Neural-network predictions for known or invented materials (not calculations)

Ba3Zn2Ir3 [Cmcm] / ML-r2SCAN / largest principal value of ωp 2.75 eV
LaNiScS3 [P21/m, #11] / ML-r2SCAN / largest principal value of ωp 1.17 eV
Ca2AlPt3 [Pnma, #62] / ML-r2SCAN / largest principal value of ωp 4.21 eV
YSc2N4Zn [R-3m] / ML-r2SCAN / largest principal value of ωp 2.81 eV
Ca4Cu2Ga3 [C2/m] / ML-r2SCAN / largest principal value of ωp 4.04 eV
GaV5Co6 [Immm] / ML-r2SCAN / largest principal value of ωp 2.23 eV
Sc6In48Ni5Sn4 [C2/c] / ML-r2SCAN / largest principal value of ωp 3.95 eV
Ni2RhCu [I-4m2, #119] / ML-r2SCAN / largest principal value of ωp 5.32 eV
NiPd5S [P-31m, #162] / ML-r2SCAN / largest principal value of ωp 3.19 eV
Zr2MoPb2N2 [I4/mmm, #139] / ML-r2SCAN / largest principal value of ωp 5.14 eV
Ca2PtSc [Amm2, #38] / ML-r2SCAN / largest principal value of ωp 3.62 eV
Mn3Fe3Si2 [R3m, #160] / ML-r2SCAN / largest principal value of ωp 2.96 eV
TaNb5Co2 [P-4m2, #115] / ML-r2SCAN / largest principal value of ωp 3.14 eV
PtCo6Sc4 [P-6m2] / ML-r2SCAN / largest principal value of ωp 2.73 eV
Ca9Al12In2Ni6Ag3 [Cmcm, #63] / ML-r2SCAN / largest principal value of ωp 3.82 eV
Mn6Zn16CuNi [R3m, #160] / ML-r2SCAN / largest principal value of ωp 3.69 eV
TcRu3 [P-6m2, #187] / ML-r2SCAN / largest principal value of ωp 7.78 eV
Mg2Te [I4/mmm, #139] / ML-r2SCAN / largest principal value of ωp 3.31 eV
Mg2PdRuCa2 [Cm, #8] / ML-r2SCAN / largest principal value of ωp 3.77 eV
Sc2HfZn3 [P-3m1, #164] / ML-r2SCAN / largest principal value of ωp 3.36 eV
CeRh4Cu8 [I4/mmm, #139] / ML-r2SCAN / largest principal value of ωp 3.69 eV
Mg2Mn4GaSn3 [P-4m2, #115] / ML-r2SCAN / largest principal value of ωp 3.12 eV
Y2Ta4Zn3C3 [C2/c] / ML-r2SCAN / largest principal value of ωp 2.59 eV
Mn4GaFe7CoPd27 [P4/mmm] / ML-r2SCAN / largest principal value of ωp 4.57 eV
Sc6Sn4Sb7Au2 [C2221, #20] / ML-r2SCAN+rVV10 / largest principal value of ωp 4.26 eV
BaF2Al4 [Immm, #71] / ML-r2SCAN / largest principal value of ωp 4.14 eV
TiOsGe [P63/mmc, #194] / ML-r2SCAN / largest principal value of ωp 4.84 eV
Sc5MgIr6 [Immm, #71] / ML-r2SCAN / largest principal value of ωp 5.48 eV
LaPd2PtAu9 [C2/m, #12] / ML-r2SCAN / largest principal value of ωp 4.58 eV
NiPBi [R-3m, #166] / ML-r2SCAN+rVV10 / largest principal value of ωp 6.05 eV
Zr4TiCuAs3S3 [R-3m, #166] / ML-r2SCAN / largest principal value of ωp 3.27 eV
ZrSbIr [Cmcm, #63] / ML-r2SCAN / largest principal value of ωp 3.56 eV